At the ML-r²SCAN+rVV10 level, the NiTe2/SnS monolayer contact shows an unrelaxed separation energy per unit area of 0.40 J/m2.

At the ML-r²SCAN+rVV10 level, monolayer antimonene on Pt(111) shows an unrelaxed separation energy per unit area of 2.00 J/m2.

At the ML-r²SCAN+rVV10 level, the Ca2N/BiOBr monolayer contact shows an unrelaxed separation energy per unit area of 1.56 J/m2.

According to ML-r²SCAN+rVV10, monolayer MoSi2N4 on Pt3Sn(111) has an unrelaxed separation energy per unit area of 0.47 J/m2.

At the ML-r²SCAN+rVV10 level, the W (110)/BiOI monolayer contact shows an unrelaxed separation energy per unit area of 0.79 J/m2.

At the ML-r²SCAN+rVV10 level, the Zn (10-10)/PbI2 monolayer contact shows an unrelaxed separation energy per unit area of 0.25 J/m2.

At the ML-r²SCAN+rVV10 level, the TiC (100)/MoSi2N4 monolayer contact shows an unrelaxed separation energy per unit area of 0.39 J/m2.

According to ML-r²SCAN+rVV10, the Ag (111)/WSSe monolayer (S side down) contact has an unrelaxed separation energy per unit area of 0.65 J/m2.

According to ML-r²SCAN+rVV10, the Ta (111)/SnSe monolayer contact has an unrelaxed separation energy per unit area of 4.92 J/m2.

According to ML-r²SCAN+rVV10, monolayer PtTe2 on PdTe2 has an unrelaxed separation energy per unit area of 0.43 J/m2.

At the ML-r²SCAN+rVV10 level, the Al (100)/BiOBr monolayer contact shows an unrelaxed separation energy per unit area of 0.26 J/m2.

According to ML-r²SCAN+rVV10, the Al (100)/MoSSe monolayer (S side down) contact has an unrelaxed separation energy per unit area of 0.49 J/m2.

At the ML-r²SCAN+rVV10 level, the In (101)/SnS monolayer contact shows an unrelaxed separation energy per unit area of 0.50 J/m2.

According to ML-r²SCAN+rVV10, monolayer α-In2Se3 (tetrahedral In down) on Co(0001) has an unrelaxed separation energy per unit area of 2.00 J/m2.

At the ML-r²SCAN+rVV10 level, the RhTe2/HfS2 monolayer contact shows an unrelaxed separation energy per unit area of 0.26 J/m2.

According to ML-r²SCAN+rVV10, monolayer PdSe2 on Zn(10-10) has an unrelaxed separation energy per unit area of 0.54 J/m2.